Approximate values from a learned model for known or invented materials (not simulated directly):

When amorphous Zr88Hf6Cu6 oxide is calculated with ML-r²SCAN+rVV10 (remark: a learned potential made the glass), the Young's modulus is 139 GPa.

When the InP (110)/V (110) interface is calculated with ML-r²SCAN+rVV10 (remark: this method failed a lab check), the work of separation is 3.1 J/m².

When the Zn₀.₅₆₂₅Mg₀.₄₃₇₅S₀.₃₁₂₅Se₀.₆₈₇₅/AlP₀.₅As₀.₅ heterojunction, (001) orientation, at the in-plane lattice constant of InP is calculated with ML-HSE06 + SOC (remark: this method failed a lab check), the hole barrier from the first layer into the second is -0.9 eV.

We ran ML-r²SCAN+rVV10 with HSE06 band edges on the cubic CdS (110)/FeGa₃ (111) heterojunction and found that its valence offset (film less substrate) is -1.2 eV.

We ran ML-DFT-r2SCAN on amorphous Al₂O₃-SiO₂-Lu₂O₃ (molar ratio 33.6:47.3:19.1) (remark: a learned potential made the glass) and found that its static dielectric constant is 8.

We ran ML-DFT-r2SCAN on the (100) surface of PtMo₂Ni₁₂Cr [P4/mmm] and found that its surface energy is 2.5 J/m2.

We ran ML-DFT-r2SCAN on Ir₃Sc on an a-HfSiO₄ substrate (remark: a learned potential made the glass; this method failed a lab check) and found that its effective work function is 4.3 eV.

We ran ML-r²SCAN with HSE06 band edges on the WNi₄–GaAs (100) interface (remark: this method failed a lab check) and found that its electron barrier is 0.7 eV.

When a neutral Rh vacancy in FeRh4CuAu2 [P4/mmm] (Rh-rich) is calculated with ML-DFT-r2SCAN, the defect formation energy is 1.0 eV.

We ran ML-r²SCAN+rVV10 on Fr₂HfO₂F₄ [C2] and found that its bulk modulus is 33 GPa.

When the (103) surface of Mn5PdAl4 [P4/mmm] is calculated with ML-DFT-r2SCAN, the surface energy is 1.6 J/m2.

When Li substituting for Sn (LiSn) in zinc tin trioxide [R3̄] (at the chemical potential limit most favorable to the defect) is calculated with ML-r²SCAN with HSE06 band edges (remark: further charges may be stable), the formation energy with Fermi level in mid gap is 3.7 eV.

We ran ML-DFT-HSE06 on GaP₆N₁₁ [Cm] and found that its electronic permittivity is 4.4.

When amorphous SiO2/HfO2 with an oxide layer of Sm is calculated with ML-DFT-r2SCAN (remark: a learned potential made the glass; this method failed a lab check; the HfO2 is largely crystalline), the threshold shift is -0.49 V.

We ran ML-DFT-r2SCAN on the TiOs–GaAs (100) interface and found that its interface energy is 1.3 J/m².

When the Ni₂In₃ (0001)/BeS (110) interface is calculated with ML-r²SCAN+rVV10 with HSE06 band edges (remark: this method failed a lab check), the electron barrier is 1.6 eV.

When Agᵢ migration in AgMg [Pm3̄m] (path: the easiest) is calculated with ML-r²SCAN on a learned potential's paths, the migration barrier is 0.0 eV.

When Pd5Ag2Si [I4/mmm] is calculated with ML-DFT-r2SCAN, the shear modulus is 45 GPa.

When the (112) surface of Zn₂AgY₃ [P4/mmm] is calculated with ML-DFT-r2SCAN, the adsorption energy of H by r2SCAN is -0.9 eV.

When the (100) surface of Ga₂Al [I4/mmm] is calculated with ML-RPBE, the adsorption energy of H by RPBE is 0.3 eV.

When Y3BiAg8 [R3m] is calculated with ML-DFT-r2SCAN, the plasma frequency is 2.5 eV.

When the Nb₃Ge (110)/AlP (110) interface is calculated with ML-r²SCAN+rVV10 with HSE06 band edges (remark: this method failed a lab check), the electron barrier is 0.7 eV.

We ran ML-r²SCAN with HSE06 band edges on the V₅Si₃–6H-SiC (0001) interface (remark: this method failed a lab check) and found that its electron barrier is 1.0 eV.

We ran ML-DFT-r2SCAN on Ga₂Cu₂Ni₅ [C2/m] and found that its energy of formation is -0.2 eV/atom.

We ran ML-DFT-r2SCAN on the (101) surface of WTiP [Pnma] and found that its work function is 4.0 eV.

We ran ML-r²SCAN+rVV10 with HSE06 band edges on Fm-3m NdSb(100) on Ama2 Sr2GeSe4(010), fit 2 (remark: this method failed a lab check; 4f levels left out) and found that its electron barrier is 1.0 eV.

When IrCuSi₃ [I4mm] is calculated with ML-r²SCAN, quasi-harmonic to first order, the mean linear thermal expansion at 300 K by r2SCAN is 9 10⁻⁶/K.

We ran ML-r²SCAN+rVV10 on the (110) surface of NiAlSi [P4/nmm] and found that its work function is 4.8 eV.

We ran ML-DFT-r2SCAN on the Sn₄As₃–ZnS (110) interface and found that its interface energy is 0.7 J/m².

We ran ML-r²SCAN with HSE06 band edges on the ScIr–SiGe (100) interface (remark: this method failed a lab check) and found that its electron barrier is 0.4 eV.

When the (111) surface of LiGeSb [P4/nmm] is calculated with ML-DFT-r2SCAN, the work function is 4.1 eV.

When the (0001) surface of AgSr₂P [R3̄m] is calculated with ML-BEEF-vdW, on RPBE's structures, the adsorption energy of O by BEEF-vdW is -0.9 eV.